Machine-learning estimates, not calculations

estimated r²SCAN+rVV10 predicts that P-3m1 TiTe2(0001) on P63mc Ru7B3(0001) has a work of separation per unit area of 2.3 J m⁻².
estimated r²SCAN+rVV10 gives Pnnm RuP2(101) on Fm-3m SrS(100) a work of separation per unit area of 0.98 J m⁻².